B3O features an ML-estimated Poisson ratio of 0.19.